The numbers that follow are not calculations or measurements: all are machine-learned estimates of what the specified method would give. Some random noise has been added.

For an extra W atom between lattice sites with a vacancy left by a missing O atom as its nearest neighbour in SrTiO3, the ML-estimated HSE06 neutral-pair binding energy is about 1.2 eV.
Here the defect-pair binding energy for the nearest-neighbour configuration of a single Sc adatom and C substituting for S in monolayer WS2 (remark: all defects neutral) is given by ML-estimated HSE06 as 3.62 eV.
The value we adopt for the ML-estimated HSE06 defect binding energy (pair and separate parts all uncharged, positive means bound) of the N_S substitutional defect with substitutional Si on the W site as its nearest neighbour in bulk 2H-WS2 is about 0.6 eV.
Property: binding energy (cost of moving the two defects far apart, all species neutral); system: a pair of adjacent defects in Cu2O comprising one In atom in place of a host Cu atom and the H_O substitutional defect; ML-estimated HSE06 value: about 1.8 eV.
With ML-estimated HSE06, the association energy (energy released on pairing, with all species neutral) for wurtzite GaN containing one C atom in place of a host N atom and Ta at an interstitial site as nearest neighbours is about 3.9 eV.
